Crystal & Symmetry & System & Functional & Remark & Result \\
\hline
CrB15Tl8As8 & C2 & (20-3) surface & ML-r2SCAN+rVV10 & - & surface energy per unit area 0.74 J m-2 \\
Ni2Pb3S10O15 & P-1 & (010) surface & ML-r2SCAN+rVV10 & - & VBM depth below vacuum 5.84 eV \\
orthorhombic SnGa$_2$S$_3$ & Pmn2$_1$ & - & ML-r2SCAN+rVV10 & - & E$_{form}$ -0.65 eV atom⁻¹ \\
CoAl(110) on Li2O(111) (antifluorite structure) & - & - & ML-r2SCAN+rVV10 with HSE06 band edges & - & E$_c$ − E$_F$ at the interface 5.33 eV \\
monoclinic Pd$_8$AuSb$_2$ & C2/m & - & ML-r2SCAN meta-GGA & - & estimated bandgap energy 0.00 eV \\
orthorhombic Fe$_2$Si$_3$ & Pbcn & - & ML-r2SCAN meta-GGA & without LO-TO splitting & highest phonon wavenumber at q = 0 (without LO–TO splitting) 528 1/cm \\
rhombohedral Ca$_6$SrZr(BO$_3$)$_6$ & R$\bar{3}$ & - & ML-r2SCAN meta-GGA & - & hole effective mass 8.6 m0 \\
MgAg2O2 & I41/amd & (103) surface & ML-r2SCAN meta-GGA & - & surface energy per unit area 0.92 J m-2 \\
1L PbI$_2$/Zn(10$\bar{1}$0) & - & - & ML-r2SCAN+rVV10 with HSE06 band edges & this method failed a lab check & E$_c$ − E$_F$ at the interface 0.01 eV \\
trigonal Th$_3$Ti$_9$Pt$_{10}$Rh$_6$ & P3m1 & - & ML-r2SCAN meta-GGA & - & K$_0$ 184 GPa \\
hexagonal La$_6$Y$_4$In$_6$Sn$_9$Pt$_5$ & P6$_3$/mmc & - & ML-r2SCAN meta-GGA & - & shear elastic modulus 44.4 GPa \\
rhombohedral Re$_2$Ir$_3$ & R$\bar{3}$m & - & ML-r2SCAN meta-GGA & - & E$_{form}$ -0.13 eV atom⁻¹ \\
junction between AlSb and In$_{0.5}$Al$_{0.5}$P, pseudomorphic on InP(001) & - & - & ML-HSE06 + SOC & this method failed a lab check & conduction band lineup (In$_{0.5}$Al$_{0.5}$P measured from AlSb) -0.26 eV \\
monoclinic GaNi$_2$Ag$_3$Ir$_3$Pd$_9$ & C2 & - & ML-r2SCAN meta-GGA & - & shear elastic modulus 62 GPa \\
orthorhombic Ba$_3$La$_3$Zn$_8$Pd$_4$ & Pmc2$_1$ & - & ML-r2SCAN meta-GGA & - & K$_0$ 50.5 GPa \\
orthorhombic Si$_2$CAs & Pmma & (001)-oriented surface & ML-r2SCAN meta-GGA & - & surface energy per unit area 0.16 J m-2 \\
amorphous Ta51Bi38Te11 oxide & - & - & ML-r2SCAN+rVV10 & a learned potential made the glass & density ρ 7.85 g/cm³ \\
orthorhombic LiAg$_2$VS$_4$ & Pnma & - & ML-G0W0 with spin-orbit coupling & - & estimated bandgap energy 1.89 eV \\
triclinic S$_{15}$H$_{14}$Cl$_2$N$_2$O$_3$ & P$\bar{1}$ & - & ML-r2SCAN+rVV10 & - & electron effective mass 5.9 m0 \\
monoclinic KYSSe & C2/c & - & ML-r2SCAN+rVV10 & - & electron effective mass 0.57 m0 \\
monoclinic Cs$_2$ZnBr$_4$ & P2$_1$/c & - & ML-r2SCAN+rVV10 & without LO-TO splitting & highest phonon wavenumber at q = 0 (without LO–TO splitting) 224 1/cm \\
Fd-3m ScNi2(100) on Cmc21 Si2N2O(010) & - & - & ML-r2SCAN+rVV10 with HSE06 band edges & this method failed a lab check & E$_c$ − E$_F$ at the interface 3.38 eV \\
orthorhombic Li$_2$FeO$_2$ & Immm & (011)-oriented surface, from the bulk band edges & ML-HSE06 hybrid DFT & - & VBM depth below vacuum 3.55 eV \\
orthorhombic Sc$_2$SeS$_2$ & Immm & for T = 300 K & ML-r2SCAN+rVV10 & - & lattice thermal conductivity κ$_{pure}$ of isotopically pure material 10.2 W/m·K \\
1L WSSe (Se side down)/In(101) & - & - & ML-r2SCAN+rVV10 with HSE06 band edges & this method failed a lab check & E$_c$ − E$_F$ at the interface 0.70 eV \\
rhombohedral BiYO$_3$ & R$\bar{3}$ & - & ML-r2SCAN+rVV10 & - & hole effective mass 2.37 m0 \\
Rh/CdSe(000$\bar{1}$) & - & - & ML-r2SCAN meta-GGA & - & specific interfacial energy 1.00 J m-2 \\
junction between In$_{0.4375}$Ga$_{0.5625}$As and Al$_{0.1875}$Ga$_{0.8125}$As, pseudomorphic on GaAs$_{0.375}$P$_{0.625}$(001) & - & - & ML-HSE06 + SOC & this method failed a lab check & valence band lineup (In$_{0.4375}$Ga$_{0.5625}$As measured from Al$_{0.1875}$Ga$_{0.8125}$As) 0.29 eV \\
cubic MgPo & F$\bar{4}$3m & neutral v$_{Mg}$, Mg-rich & ML-r2SCAN meta-GGA & - & E$_f$ 3.67 eV \\
triclinic NiZr(VO$_4$)$_2$·4H$_2$O & P$\bar{1}$ & - & ML-r2SCAN meta-GGA & without LO-TO splitting & highest phonon wavenumber at q = 0 (without LO–TO splitting) 3718 1/cm \\
Ba2TiO4 & I4/mmm & neutral Ba vacancy, Ba-rich & ML-r2SCAN meta-GGA & - & E$_f$ 8.68 eV \\
a-(P$_2$O$_5$)$_{0.364}$(Ta$_2$O$_5$)$_{0.169}$(Nb$_2$O$_5$)$_{0.161}$(TiO$_2$)$_{0.305}$ & - & - & ML-r2SCAN+rVV10 & a learned potential made the glass & Young's modulus E 69 GPa \\